Surrogate-model predictions

{"formula": "ordered Hf0.5Zr0.5O2", "sg": "Pc, No. 7", "case": "pair made of rhenium substituting for zirconium and titanium substituting for hafnium, an ordered alloy", "xc": "ML-estimated HSE06 hybrid DFT", "remark": "shallow levels aren't counted", "(+/0) charge transition level above the VBM [eV]": 3.55}
{"formula": "A-type La2O3", "case": "pair made of a chromium interstitial defect and a sodium interstitial defect", "xc": "surrogate HSE06 hybrid DFT", "remark": "shallow levels aren't counted", "(0/-) charge transition level above the VBM [eV]": 4.97}
{"formula": "monoclinic HfO2", "sg": "P21/c, No. 14", "case": "pair made of tin substituting for hafnium and tellurium substituting for oxygen", "xc": "estimated HSE06 hybrid DFT", "remark": "shallow levels aren't counted", "(0/2-) charge transition level above the VBM [eV]": 4.53}
{"formula": "wurtzite AlN", "case": "pair made of lanthanum substituting for aluminum and a nitrogen self-interstitial", "xc": "ML-estimated HSE06 hybrid DFT", "remark": "shallow levels aren't counted", "(2+/+) charge transition level above the VBM [eV]": 0.7}
{"formula": "alpha-Al2O3", "case": "pair made of carbon substituting for aluminum and a nickel interstitial defect", "xc": "ML-HSE06 hybrid DFT", "remark": "shallow levels aren't counted", "(+/0) charge transition level above the VBM [eV]": 4.69}
{"formula": "β-SiC", "case": "pair made of beryllium substituting for silicon and a vanadium interstitial defect", "xc": "surrogate HSE06 hybrid DFT", "remark": "shallow levels aren't counted", "(2+/+) charge transition level above the VBM [eV]": 0.24}
{"formula": "diamond cubic Si", "case": "pair made of carbon on a lattice site and a manganese interstitial defect", "xc": "estimated HSE06 hybrid DFT", "remark": "shallow levels aren't counted", "(2+/+) charge transition level above the VBM [eV]": 0.25}